Estimated by a model fitted to DFT

body-centered cubic Na(110)/Nowotny–Juza LiZnP(110) was studied in estimated r²SCAN+rVV10 (remark: this method failed a lab check: work of separation), where its work of interfacial separation equals 0.72 J/m^2.

rhombohedral BaSiF6(11-20)/tetragonal BaS3(100) was studied in estimated r²SCAN+rVV10, where its work of interfacial separation equals 0.34 J/m^2.

P63/mmc ScTe(10-10) on P6/mmm NbAu2(11-20) was studied in estimated r²SCAN+rVV10, where its work of interfacial separation equals 1.35 J/m^2.

Within estimated r²SCAN+rVV10, orthorhombic BaPd(111)/face-centered cubic Pt(110) is found to have a work of interfacial separation of 3.23 J/m^2.

Within estimated r²SCAN+rVV10, Pbam Ti9Se2(100) on R-3m Pt2Te3(0001) is found to have a work of interfacial separation of 2.15 J/m^2.

Within estimated r²SCAN+rVV10, B2 LiTl(110)/tetragonal Fe2B(101) is found to have a work of interfacial separation of 2.06 J/m^2.

Within estimated r²SCAN+rVV10, P42/mnm Ti2N(111) on Fm-3m Al(111) is found to have a work of interfacial separation of 3 J/m^2.

Within estimated r²SCAN+rVV10, R-3m KLuS2(0001) on Cmcm InPO4(010) is found to have a work of interfacial separation of 0.57 J/m^2.

Cu(001) on Pd2Si(0001) (Fe2P structure) was studied in estimated r²SCAN+rVV10 (remark: this method has passed no lab check, and failed one on pairs that react), where its work of separation (WoS) equals 2.85 J/m^2.

P63/m Nb3Se4(10-10) on I4/mmm Sr2ZnN2(110) was studied in estimated r²SCAN+rVV10 (remark: this method failed a lab check: work of separation), where its work of interfacial separation equals 1.61 J/m^2.

Cmcm ZrSi(001) on Fm-3m SrTe(100) was studied in estimated r²SCAN+rVV10 (remark: this method failed a lab check: work of separation), where its work of interfacial separation equals 1.02 J/m^2.

Within estimated r²SCAN+rVV10, orthorhombic YCrO3(110)/hexagonal CaIn2P2(0001) is found to have a work of interfacial separation of 1.25 J/m^2.

P6/mmm ZrB2(0001) on F-43m ZnSe(111)A was studied in estimated r²SCAN+rVV10 (remark: this method failed a lab check: work of separation), where its work of interfacial separation equals 2.14 J/m^2.

Within estimated r²SCAN+rVV10, cubic ScPd3(100)/cubic NiAl(110) is found to have a work of interfacial separation of 3.57 J/m^2.

Within estimated r²SCAN+rVV10, cubic ZnS(110)/orthorhombic LaFeO3(100) is found to have a work of interfacial separation of 1.24 J/m^2.

P63/mmc Ti3Al(0001) on Pm-3m FeNi3(110) was studied in estimated r²SCAN+rVV10, where its work of interfacial separation equals 5.15 J/m^2.

cubic LaZn(110)/orthorhombic VB(010) was studied in estimated r²SCAN+rVV10, where its work of interfacial separation equals 3.26 J/m^2.

cubic Nb3Pt(111)/cubic ThN(100) was studied in estimated r²SCAN+rVV10, where its work of interfacial separation equals 3.07 J/m^2.

Within estimated r²SCAN+rVV10, cubic HfC(100)/orthorhombic Li2PdO2(001) (remark: this method failed a lab check: work of separation) is found to have a work of interfacial separation of 1.2 J/m^2.

Within estimated r²SCAN+rVV10, Pnma NiSi(111) on Cc Cu2SiS3(010) (remark: this method failed a lab check: work of separation) is found to have a work of interfacial separation of 1.68 J/m^2.

Cmcm CaTi2O4(001) on P63/mmc Er(0001) was studied in estimated r²SCAN+rVV10, where its work of interfacial separation equals 2.54 J/m^2.

the interface between Ru(0001) and rhombohedral perovskite-structured LaAlO3(11−20) was studied in estimated r²SCAN+rVV10 (remark: this method failed a lab check: a work of adhesion's change between two substrates), where its work of separation (WoS) equals 1.46 J/m^2.

Within estimated r²SCAN+rVV10, rhombohedral Bi(01-12)/face-centered cubic Rh(111) is found to have a work of interfacial separation of 2.58 J/m^2.

cubic ZrB12(110)/body-centered cubic K(110) was studied in estimated r²SCAN+rVV10, where its work of interfacial separation equals 1.43 J/m^2.